Machine-learning estimates, not calculations

surrogate HSE06 hybrid DFT gives Nb on Hf's site next to interstitial Cu in monoclinic HfO2 (P21/c) (remark: shallow levels aren't counted) a (3+/2+) defect level below the bottom of the conduction band of 3.61 eV.